Surrogate-model predictions

With ML-estimated r2SCAN meta-GGA, we obtain for migration of the vanadium interstitial in zircon-type HfSiO4 (I41/amd) (+5 charge state) a migration barrier of 0.87 eV.

Calculations on migration of the Lu interstitial in rock-salt MgO (Fm-3m) (+3 charge state) with surrogate r2SCAN meta-GGA yield a migration barrier of 3.59 eV.

Calculations on migration of the Pd interstitial in tetragonal ZrO2 (P42/nmc) (+2 charge state) with ML-estimated HSE06 hybrid DFT yield a migration barrier of 2.19 eV.

With ML-estimated r2SCAN meta-GGA, we obtain for the Ru–vacancy pair moving on the Si sublattice in 4H-SiC (P63mc) (+4 charge state) a migration barrier of 5.14 eV.